Machine-learning estimates, not calculations

ML-predicted HSE06 gives C on Cu's site next to interstitial H in cuprite (Cu2O) a pair binding energy (C_Cu(0) + H_i(0) → C_Cu–H_i(0)) of 2.12 eV.

estimated HSE06 predicts that a nearest-neighbor pair of interstitial Mn and substitutional F on the O sublattice in monoclinic ZrO2 (P21/c) has a fixed-charge binding energy (q = +1) of 0.08 eV.

ML-estimated HSE06 predicts that the Hf vacancy beside Be substituting for Hf in baddeleyite-type HfO2 (remark: shallow levels aren't counted) has a transition level above valence band (-1/-2) of 1.72 eV.

ML-HSE06 predicts that the F_i-Li_i complex in bixbyite In2O3 has a complex binding energy for total charge +1 of 0.26 eV.

ML-HSE06 gives an Y atom occupying a La site paired with a Mn atom at an interstitial site in hexagonal La2O3 (remark: shallow levels aren't counted) a ε(+1/0) − E_V of 3.53 eV.

ML-predicted HSE06 predicts that the Bi_C-O_i pair in 4H-SiC (remark: shallow levels aren't counted) has a transition level above valence band (+2/+1) of 0.25 eV.

ML-r2SCAN predicts that Al in interstitial configuration with charge -1 in Si (Fd-3m) (diamond-cubic) has a migration barrier of 0.97 eV.

estimated r2SCAN predicts that the -1 state of the Au interstitial in CaF2 (Fm-3m) (fluorite-type) has a migration barrier of 1.19 eV.

surrogate HSE06 predicts that the 1NN complex of substitutional N on the O site with substitutional Ga on the Ce site in ceria (CeO2) (remark: shallow levels aren't counted) has a thermodynamic +6/+4 level above the valence band of 0.64 eV.

ML-predicted HSE06 predicts that substitutional tin on the zinc sublattice next to a lithium interstitial in wurtzite ZnO has a neutral binding energy of 0.06 eV.

surrogate HSE06 predicts that As on N's site next to In on Al's site in wurtzite AlN has a stabilization energy of the pair in As_N(+2) + In_Al(0) → As_N–In_Al(+2) of 0.23 eV.

ML-predicted r2SCAN gives S_i carrying total charge 0 in hafnon, HfSiO4 a migration barrier of 0.51 eV.

ML-estimated HSE06 gives interstitial Be paired with the Ag-on-Si substitution at nearest-neighbour distance in SiGe, ordered as zinc blende (the real alloy is random) (remark: shallow levels aren't counted) a CBM-referenced depth of ε(0/-1) of 0.41 eV.

ML-HSE06 gives C occupying one Ti site immediately neighbouring the Ti vacancy in rutile TiO2 (remark: shallow levels aren't counted) a thermodynamic 0/-4 level above the valence band of 1.04 eV.

estimated HSE06 predicts that the Fe_i defect next to K substituting for Mo in bulk 2H-MoS2 has a E_B (neutral) of 2.64 eV.

surrogate r2SCAN gives diffusing As interstitials in the -1 charge state in bulk 2H-WS2 a migration barrier of 1.01 eV.

estimated HSE06 predicts that the Ag-on-Si substitution with N at an interstitial site as its nearest neighbour in α-quartz SiO2 has a complex binding energy, Ag_Si(-2) + N_i(0) → Ag_Si–N_i(-2) of 2.63 eV.

surrogate HSE06 predicts that phosphorus on the oxygen site paired with a Fe_i interstitial in rutile GeO2 (P42/mnm) has a binding energy for P_O(0) + Fe_i(+2) → P_O–Fe_i(+2) of 1.2 eV.

surrogate HSE06 predicts that vacancy-assisted Lu on Be sites (with V_Be) in charge state -1 in BeO (wurtzite) has an energy barrier for diffusion (excluding formation) of 2.46 eV.

ML-predicted HSE06 gives an interstitial F atom and interstitial O on neighbouring sites in wurtzite GaN a binding energy (positive if they attract) (F_i(-1) + O_i(0) → F_i–O_i(-1)) of 0.9 eV.

ML-predicted HSE06 predicts that gallium replacing an oxygen atom next to interstitial chlorine in orthorhombic Si2N2O (remark: shallow levels aren't counted) has a transition level for -3/-4 relative to the VBM of 6.03 eV.

ML-r2SCAN gives diffusing As interstitials, q = +1 in ZnS (F-43m) (zinc-blende) a migration enthalpy of 0.76 eV.

ML-estimated r2SCAN predicts that vacancy-mediated I_Ti (V_Ti partner) in TiC (rock-salt) has a migration barrier of 4.85 eV.

surrogate HSE06 predicts that the P_Ga-Ti_Ga pair in crystalline InGaZnO4, with Ga and Zn ordered in rows (remark: shallow levels aren't counted) has a transition level below conduction band (+3/+1) of 0.43 eV.